Machine-learning estimates, not calculations

We ran surrogate r²SCAN+rVV10 on Fd-3m Fe3O4(100) on Pm-3m Mg3NF3(100) (remark: this method failed a lab check: work of separation) and found that its work of separation is 1.87 J/m².